compound, symmetry, method, mh* [m_0]
BaSn2S5, Pmmn, ML-r2SCAN+rVV10, 1.43
Rb2SrBr3Cl, Immm, ML-r2SCAN+rVV10, 3.5